# Values estimated by a neural network for possibly hypothetical materials (not calculations)

Q: What does an ML model of the study of adsorption in HSE06+D4 (starting from r2SCAN's structures) give for the (111) surface of orthorhombic Sr₆Fe₃Cu₃Ge₂S₇O₂₁ (space group Fdd2, No. 43)?
A: The energy of adsorption of OH from the D4-corrected HSE06 hybrid functional is -0.16 eV.

Task: estimate the ML-DFT (r2SCAN) result for the (010) surface of orthorhombic Ti₃SnN (space group Cmcm, No. 63).
Answer: E_ads(O) from r2SCAN -2.97 eV

Task: estimate the ML-RPBE result for the (01-11) surface of Pd2As3Te (space group P-3m1).
Answer: N adsorption energy (RPBE) 1.55 eV

Q: What does an ML model of the study of adsorption in HSE06+D4 (starting from r2SCAN's structures) give for the (001) surface of orthorhombic TaPt₂Pd (space group Pmmn, No. 59)?
A: The energy of adsorption of CO from the D4-corrected HSE06 hybrid functional is -1.47 eV.

Q: What does ML-DFT (r2SCAN) give for the (121) surface of tetragonal Ge₄Mn (space group I4/m, No. 87)?
A: The E_ads(H) from r2SCAN is 0.02 eV.

Q: What does ML-RPBE give for the (303̄1) surface of hexagonal ordered K₀.₅Li₀.₅C₆ (space group P6/mmm, No. 191)?
A: The C adsorption energy (RPBE) is 3.58 eV.

Task: estimate the ML-BEEF-vdW, on RPBE's structures result for the (110) surface of tetragonal Cu₂Si₃SnPd₃Pt₁₁ (space group P4/mmm, No. 123).
Answer: CO adsorption energy (BEEF-vdW) -1.43 eV

Q: What does ML-RPBE give for the (110) surface of tetragonal Y₅Ru₄Cu (space group P4/mmm, No. 123)?
A: The Cl adsorption energy (RPBE) is -2.41 eV.

Task: estimate the ML-DFT (r2SCAN) result for the (101) surface of Ba2NaIrO6 (space group I4/m).
Answer: r²SCAN adsorption energy of NH₃ -0.96 eV

Q: What does an ML model of the study of adsorption in HSE06 (starting from r2SCAN's structures) give for the (10-17) surface of Ti4Pd2Zn (space group R-3m)?
A: The O adsorption energy (HSE06) is -3.19 eV.

Task: estimate the ML model of the study of adsorption in HSE06+D4 (starting from r2SCAN's structures) result for the (101̄4) surface of rhombohedral BaHfN₂ (space group R3̄m, No. 166).
Answer: adsorption energy of hydrogen from HSE06 with the D4 dispersion correction -0.54 eV

Task: estimate the ML-DFT (r2SCAN) result for the (110) surface of Sr4Zn14Ge2Mo (space group Pnma).
Answer: r²SCAN adsorption energy of H₂O -0.76 eV